Estimated by a model fitted to DFT

1. Fd-3m LaRh₂(110)/Im-3m niobium(110) junction: surrogate r2SCAN+rVV10 interfacial work of separation 4.1 J/m^2
2. P6/mmm yttrium diboride (10-11)/Pm-3m PrHg(111) junction: surrogate r2SCAN+rVV10 interfacial work of separation 2 J/m^2
3. Pmmn Cu₃Al(100)/R-3m RbLaS₂(0001) junction: surrogate r2SCAN+rVV10 (remark: this method failed a lab check: work of separation) interfacial work of separation 0.32 J/m^2
4. P21212 Pd7Se4(010) on Pnma BaI2(101): surrogate r2SCAN+rVV10 (remark: this method failed a lab check: work of separation) interfacial work of separation 0.83 J/m^2
5. R-3m copper aluminum oxide (01-12)/R-3m RbErS₂(0001) junction: surrogate r2SCAN+rVV10 interfacial work of separation 0.26 J/m^2
6. P-3m1 hafnium ditelluride (0001)/Fm-3m thorium dioxide (111) junction: surrogate r2SCAN+rVV10 (remark: this method failed a lab check: work of separation) interfacial work of separation 0.56 J/m^2
7. Fm-3m lanthanum antimonide (100)/Fd-3m LaRu₂(100) junction: surrogate r2SCAN+rVV10 interfacial work of separation 1.84 J/m^2
8. P4/mbm V₃B₂(110)/P4/nmm bismuth oxybromide (001) junction: surrogate r2SCAN+rVV10 (remark: this method failed a lab check: work of separation) interfacial work of separation 0.94 J/m^2
9. I4/mmm indium(101)/Pm-3m MgPd(110) junction: surrogate r2SCAN+rVV10 interfacial work of separation 1.83 J/m^2
10. P6₃/mmc potassium bismuthide (0001)/Pnma LaAsTe(100) junction: surrogate r2SCAN+rVV10 interfacial work of separation 1.09 J/m^2
11. P-62m Pt₂Ge(10-10)/Fd-3m YIr₂(100) junction: surrogate r2SCAN+rVV10 interfacial work of separation 3.43 J/m^2
12. Pm-3m NbIr3(100) on P42/mnm CoGa3(001): surrogate r2SCAN+rVV10 interfacial work of separation 4.87 J/m^2
13. R-3m NaLuS2(0001) on R-3m KErS2(0001): surrogate r2SCAN+rVV10 interfacial work of separation 1.34 J/m^2
14. copper(001) deposited on lead tungstate (101): surrogate r2SCAN+rVV10 (remark: this method failed a lab check: a work of adhesion's change between two substrates) interfacial work of separation 0.72 J/m^2
15. P-31m ditantalum nitride (10-10)/P2₁/m tantalum triselenide (001) junction: surrogate r2SCAN+rVV10 interfacial work of separation 2.15 J/m^2
16. F-43m CuBr(110) on Pnma LaScO3(001): surrogate r2SCAN+rVV10 interfacial work of separation 1.02 J/m^2
17. I4/mmm titanium trialuminide (101)/P-31m barium antimonate (11-20) junction: surrogate r2SCAN+rVV10 (remark: this method failed a lab check: work of separation) interfacial work of separation 3.33 J/m^2
18. R-3m bismuth(0001)/P-3m1 magnesium antimonide (0001) junction: surrogate r2SCAN+rVV10 (remark: this method failed a lab check: work of separation) interfacial work of separation 0.58 J/m^2
19. I4/m Hf₅Te₄(110)/P-42₁c tetrapalladium sulfide (110) junction: surrogate r2SCAN+rVV10 interfacial work of separation 2.55 J/m^2
20. Fm-3m mercuric fluoride (111)/Fm-3m cadmium oxide (100) junction: surrogate r2SCAN+rVV10 interfacial work of separation 1.01 J/m^2
21. Fm-3m LiI(100) on I-43m Ca4Al6O13(100): surrogate r2SCAN+rVV10 interfacial work of separation 0.89 J/m^2
22. Pnma Ir₃Si₄(100)/I-4 Zr₃Te(100) junction: surrogate r2SCAN+rVV10 interfacial work of separation 3.47 J/m^2
23. Pm-3m Ti₃AlC(100)/I4/mcm ditantalum silicide (101) junction: surrogate r2SCAN+rVV10 interfacial work of separation 4.19 J/m^2
24. Immm Ti3B4(001) on P63/mmc NiSb(0001): surrogate r2SCAN+rVV10 interfacial work of separation 4.19 J/m^2